Calculated results with some random noise added

crystal & space group & system & theory & transition level above valence band (0/-2) [eV] \\
\hline
HfO2 & Pca21 & H_i interstitial beside substitutional Y on the Hf sublattice & approximate HSE06 & 3.87 \\